RaCuO2 [Cmcm] | ML-r2SCAN | electronic permittivity: 5.0
FeB4 on ZnO(0001) | ML-r2SCAN with HSE06 band edges (remark: this method failed a lab check) | electron barrier: -0.6 eV
amorphous HfO2 covered by LuMo | ML-r2SCAN (remark: a learned potential made the glass; this method failed a lab check) | effective work function: 3.3 eV
CuS3SbSr [Pmn2_1, no. 31] | ML-G0W0 with spin-orbit coupling | estimated band gap: 1.8 eV
FeB4 on CdS(0001) | ML-r2SCAN with HSE06 band edges (remark: this method failed a lab check) | electron barrier: 0.0 eV
CuGeMg [F-43m, no. 216] | ML-r2SCAN | resistivity at 300 K: 7 μΩ cm
In2LiSbSe2 [I-4m2, no. 119], temperature: 300 | ML-r2SCAN+rVV10 | mean lattice thermal conductivity with one isotope of each element at 300 K by the Boltzmann equation in r2SCAN: 6 W/(m K)
O13Pb9TiV [P2_1, no. 4] | ML-r2SCAN | static dielectric constant: 19
Ru alloyed with Ga (T = 600 K) | ML-r2SCAN | free energy of segregation to grain boundaries: -0.5 eV
Ru2B3 on AlN(0001) | ML-r2SCAN with HSE06 band edges (remark: this method failed a lab check) | electron barrier: 2.7 eV
nickel, Si in dilute solid solution | ML-r2SCAN | heat of solution from its element: -1.5 eV
Be2GaSi [I-4m2, no. 119] | ML-r2SCAN | bulk modulus: 99 GPa